Values estimated by a neural network for materials that may not exist:

ZnPb2Se3 (Cmc21), (110) surface by ML-r2SCAN meta-GGA => ionization energy 5.2 eV
tetragonal SnO2(100) covered by hexagonal InGaO3(0001) by ML-r2SCAN+rVV10 (remark: this method failed a lab check) => work of separation 1.5 J/m²